Estimates, from a fitted model

For each compound: ML-estimated band gap [electron volts]; ML-estimated volume per atom [Å³/atom]
Fe₅S₈Tl: 0.65 18.78
Na₀.₅Sn₀.₇Ge₀.₃Pb₁.₇₅S₄: 1.74 24.9
As₃LaMg₃: 0.88 24.3
AlCu₂MgS₄: 3.16 19.17
BaY₂Te₀.₄S₃.₆: 2.63 26.6
NdTlO3: 2.42 14.59
BS₂SeY: 2.59 22.5
BF₇Te: 5.79 14.42
C₀.₆₇Si₀.₃₃O₂: 8.21 13.85
TiTe₀.₀₄S₁.₉₆: 0.59 19.42
Ag₂BaSe₂: 1.63 25.9
RbAl₀.₉₄Rh₀.₀₆O₂: 3.91 16.09
Cl₃FeO₉: 3.00 14.56
RbZnAsSe3 (P21/c): 1.90 29.0
B₆Co₉O₂₂Ti₂: 2.52 9.74
ScFe₀.₉₅Ni₀.₀₅O₃: 2.12 10.83
Ga₀.₇₅Fe₀.₂₅SbO₄: 3.15 11.04
BaSe₀.₆Te₀.₄: 3.25 38.3
GaNdS₃: 2.34 21.4
Co₂O₉Y₄: 2.31 13.22
Zn₀.₈₁Cd₀.₁₉Se: 2.38 23.7
AsHoOZn: 1.88 17.19
Ca₃P₄Rb₆Se₁₆: 2.59 30.6
Sn₀.₆₇Al₀.₃₃O₂: 4.27 10.86
ZrS₁.₈Te₀.₂: 1.05 23.7
HgSe₀.₀₁Te₀.₉₉Br: 1.98 32.0
RbSm₀.₉₉Nd₀.₀₁F₄: 9.95 16.84
BaIn₂S₅Zn: 2.85 24.4
Ge₄Rb₁₀S₁₇Zn₄: 3.30 28.0
ordered BaTe₀.₇₅S₀.₂₅ (F-43m): 3.13 39.7
Ag₂CdPtSe₄: 0.79 23.9
Cs₂CuCl₁.₄₃Br₂.₅₇ (I4/mmm): 1.87 34.6